Approximate values from a learned model for known or invented materials (not simulated directly):

Q: What does ML-r2SCAN give for InGeTe2 [R-3m]?
A: The spectral reflectance R(λ) at 450 nm is 70 %.

Q: What does ML-r2SCAN give for Zr6NiC4 [Cmcm]?
A: The spectral reflectance R(λ) at 450 nm is 42 %.

Q: What does ML-r2SCAN give for orthorhombic Ni12Co4Ga4TiLa [Amm2, No. 38]?
A: The spectral reflectance R(λ) at 450 nm is 57 %.

Task: estimate the ML-r2SCAN result for Ce2Cu7Al12 [P-3].
Answer: spectral reflectance R(λ) at 450 nm 63 %